monoclinic Ta₃AgO₈ [P2₁/c, no. 14], paired Ag-on-Ta and Ta-on-Ag antisites, charge: 0 | ML-r²SCAN | energy to exchange two nearby atoms: 2.95 eV
tetragonal AlRh₄La₂Si₃ [P4̄m2, no. 115], paired Rh-on-Si and Si-on-Rh antisites, charge: 0 | ML-r²SCAN | energy to exchange two nearby atoms: 1.23 eV
Ga4SbAs3 [P-43m], As and Sb on each other's sites, charge: 0 | ML-r²SCAN+rVV10 | energy to exchange two nearby atoms: -0.22 eV
orthorhombic V₄Lu₂Ba₃K₈O₂₀ [P2₁2₁2₁, no. 19], paired K-on-V and V-on-K antisites, charge: 0 | ML-r²SCAN | energy to exchange two nearby atoms: 4.25 eV
tetragonal Ti₃Ge [I4/mmm, no. 139], paired Ge-on-Ti and Ti-on-Ge antisites, charge: 0 | ML-r²SCAN | energy to exchange two nearby atoms: 1.46 eV
V2AlC [P63/mmc], Al and V on each other's sites, charge: 0 | ML-r²SCAN | energy to exchange two nearby atoms: 2.27 eV
triclinic HgLiCl₆ [P1̄, no. 2], paired Li-on-Hg and Hg-on-Li antisites, charge: 0 | ML-r²SCAN | energy to exchange two nearby atoms: 0.44 eV
hexagonal yttrium monoantimonide [P6̄m2, no. 187], paired Y-on-Sb and Sb-on-Y antisites, charge: 0 | ML-r²SCAN | energy to exchange two nearby atoms: 6.19 eV
Sb2(SO4)3 [P21/c], Sb and S on each other's sites, charge: 0 | ML-r²SCAN | energy to exchange two nearby atoms: 2.68 eV
MgF2 [P42/mnm], F and Mg on each other's sites, charge: 0 | ML-r²SCAN | energy to exchange two nearby atoms: 7.53 eV
triclinic Pr₂Si₂S₇ [P1̄, no. 2], paired Pr-on-S and S-on-Pr antisites, charge: 0 | ML-r²SCAN+rVV10 | energy to exchange two nearby atoms: 6.39 eV
NpAg6SbS8 [Pmn21], Ag and Sb on each other's sites, charge: 0 | ML-r²SCAN | energy to exchange two nearby atoms: 1.86 eV
triclinic BaCa₂Al₂Si₃Pt [P1, no. 1], paired Pt-on-Si and Si-on-Pt antisites, charge: 0 | ML-r²SCAN | energy to exchange two nearby atoms: 0.37 eV
orthorhombic TiCrCuS₄ [Ima2, no. 46], paired Cu-on-Ti and Ti-on-Cu antisites, charge: 0 | ML-r²SCAN+rVV10 | energy to exchange two nearby atoms: 0.99 eV
tetragonal ordered Ge₀.₇₅Si₀.₂₅ [P4̄m2, no. 115], paired Ge-on-Si and Si-on-Ge antisites, charge: 0 | ML-r²SCAN | energy to exchange two nearby atoms: -0.06 eV
orthorhombic PdNi₃Fe₄ [Pmma, no. 51], paired Pd-on-Fe and Fe-on-Pd antisites, charge: 0 | ML-r²SCAN | energy to exchange two nearby atoms: 0.00 eV